Machine-learning estimates, not calculations

When migration of the iron interstitial in orthorhombic hafnium(IV) oxide (space group Pca21) (polar orthorhombic, neutral charge state) is calculated with ML-predicted r²SCAN, the migration barrier is 1.51 eV. When Ba on W's site next to Sc on W's site in 2H-WS2 (space group P63/mmc) is calculated with ML-estimated HSE06 (remark: shallow levels aren't counted), the trap depth Ec − Et (0/1-) is 1.2 eV. We ran ML-predicted HSE06 on substitutional gallium on the silicon site complexed with substitutional silver on the silicon site in low quartz (silicon(IV) oxide) (remark: shallow levels aren't counted) and found that its trap level Et − Ev (1+/0) is 0.5 eV. We ran estimated HSE06 on antisite nitrogen on the oxygen sublattice complexed with substitutional magnesium on the silicon site in sinoite (disilicon dinitride oxide) and found that its binding energy Eb for neutral pair from neutral constituents (energy cost of separating the pair) is 1.58 eV. We ran ML-HSE06 on interstitial chlorine complexed with substitutional barium on the aluminum site in α-aluminum(III) oxide and found that its binding energy Eb for Ba_Al^• + Cl_i^• ⇌ (Ba_Al–Cl_i)^•• (energy cost of separating the pair) is 0.76 eV. We ran ML-estimated r²SCAN on migration of the Na_Ga–Vac_Ga pair in gallium monoarsenide (5- charge state) and found that its migration barrier is 2.11 eV. We ran ML-predicted HSE06 on migration of the manganese interstitial in monoclinic ordered Hf0.5Zr0.5O2 (space group Pc) (ordered ferroelectric, 1+ charge state) and found that its migration barrier is 2.08 eV. We ran ML-estimated r²SCAN on Ta migration by the vacancy mechanism in SiC (space group P63mc) (4H, on Si's site, paired with a vacancy of Si, charge -1) and found that its migration barrier is 4.14 eV. We ran ML-HSE06 on Mg on Zr's site next to Mo on Zr's site in monoclinic ZrO2 (space group P21/c) (remark: shallow levels aren't counted) and found that its trap level Et − Ev (2+/0) is 0.97 eV. When C on O's site next to La on Zr's site in ZrSiO4 (space group I41/amd) is calculated with ML-HSE06 (remark: shallow levels aren't counted), the trap level Et − Ev (1+/0) is 3.17 eV. When substitutional phosphorus on the germanium site complexed with substitutional gallium on the oxygen site in rutile germanium(IV) oxide is calculated with ML-estimated HSE06, the binding energy Eb for Ga_O^• + P_Ge^• ⇌ (Ga_O–P_Ge)^•• (energy cost of separating the pair) is 0.58 eV. We ran ML-predicted HSE06 on substitutional gallium on the phosphorus site complexed with substitutional cadmium on the indium site in indium monophosphide (remark: shallow levels aren't counted) and found that its trap level Et − Ev (1+/0) is 0.43 eV. When substitutional sulfur on the oxygen site complexed with substitutional niobium on the gallium site in monoclinic gallium sesquioxide is calculated with surrogate HSE06, the binding energy Eb for Nb_Ga^•• + S_O^•• ⇌ (Nb_Ga–S_O)^•••• (energy cost of separating the pair) is -1.13 eV. We ran ML-estimated HSE06 on interstitial chlorine complexed with substitutional fluorine on the sulfur site in molybdenite (moly disulfide) (space group P63/mmc) (remark: shallow levels aren't counted) and found that its acceptor ionization energy (0/1-) is 1.24 eV. We ran estimated HSE06 on interstitial lithium complexed with substitutional niobium on the indium site in monoclinic indium gallium zinc oxide (space group P2/m) (alloy with ordered site occupancy) and found that its binding energy Eb for neutral pair from neutral constituents (energy cost of separating the pair) is -0.56 eV. We ran ML-predicted HSE06 on N on As's site next to a vacancy of Al in zinc-blende AlAs (space group F-43m) and found that its binding energy Eb for neutral pair from neutral constituents (energy cost of separating the pair) is 0.16 eV. When substitutional zinc on the yttrium site complexed with substitutional cadmium on the yttrium site in cubic yttrium sesquioxide is calculated with ML-predicted HSE06, the binding energy Eb for Cd_Y^× + Zn_Y^• ⇌ (Cd_Y–Zn_Y)^• (energy cost of separating the pair) is 0.93 eV. When migration of the nickel interstitial in cubic carbon (space group Fd-3m) (diamond-cubic, 2+ charge state) is calculated with surrogate r²SCAN, the migration barrier is 1.02 eV. We ran estimated HSE06 on substitutional germanium on the copper site complexed with substitutional calcium on the copper site in cuprite red copper oxide and found that its binding energy Eb for Fermi level at the conduction band minimum (energy cost of separating the pair) is 0.39 eV. We ran estimated HSE06 on interstitial cobalt complexed with a lattice vacancy in germanium and found that its binding energy Eb for Vac_Ge′′′′ + Co_i^• ⇌ (Vac_Ge–Co_i)′′′ (energy cost of separating the pair) is 1.73 eV. We ran ML-estimated r²SCAN on P migration by the vacancy mechanism in SrTiO3 (space group I4/mcm) (tetragonal, on O's site, paired with a vacancy of O, charge +1) and found that its migration barrier is 1.34 eV. When migration of the iron interstitial in rhombohedral yttrium oxide fluoride (space group R-3m) (rhombohedral, 2+ charge state) is calculated with ML-predicted HSE06, the migration barrier is 2.19 eV. We ran ML-HSE06 on interstitial vanadium complexed with interstitial copper in elemental silicon and found that its binding energy Eb for Cu_i^• + vanadium_i^× ⇌ (Cu_i–vanadium_i)^• (energy cost of separating the pair) is 0.59 eV. We ran estimated HSE06 on interstitial vanadium complexed with interstitial iron in gallium mononitride (remark: shallow levels aren't counted) and found that its trap level Et − Ev (1+/0) is 2.88 eV. We ran ML-predicted r²SCAN on N migration by the interstitial mechanism in Sc2O3 (space group Ia-3) (bixbyite, charge -1) and found that its migration barrier is 1.55 eV. We ran ML-estimated r²SCAN on migration of the N_O–Vac_O pair in tetragonal hafnium(IV) silicate (space group I41/amd) (zircon-type, 3+ charge state) and found that its migration barrier is 2.22 eV. We ran estimated HSE06 on substitutional strontium on the indium site complexed with substitutional bromine on the oxygen site in bixbyite diindium trioxide and found that its binding energy Eb for Br_O^••• + Sr_In^× ⇌ (Br_O–Sr_In)^••• (energy cost of separating the pair) is 1.25 eV. When Lu migration by the vacancy mechanism in BN (space group F-43m) (zinc-blende, on B's site, paired with a vacancy of B, charge -3) is calculated with estimated r²SCAN, the migration barrier is 3.76 eV. We ran surrogate HSE06 on Li on Al's site next to interstitial Co in wurtzite AlN (space group P63mc) (remark: shallow levels aren't counted) and found that its trap level Et − Ev (1+/0) is 1.51 eV. When Br on N's site next to O on N's site in β-Si3N4 (space group P63/m) is calculated with surrogate HSE06 (remark: shallow levels aren't counted), the trap level Et − Ev (1+/1-) is 3.75 eV. When Ga on B's site next to interstitial Fe in cubic BAs (space group F-43m) is calculated with surrogate HSE06, the binding energy Eb for Fermi level at the valence band maximum (energy cost of separating the pair) is 0.16 eV. When substitutional niobium on the zinc site complexed with substitutional lanthanum on the zinc site in zinc monoxide is calculated with ML-HSE06, the binding energy Eb for La_Zn^• + Nb_Zn^•• ⇌ (La_Zn–Nb_Zn)^••• (energy cost of separating the pair) is -0.74 eV.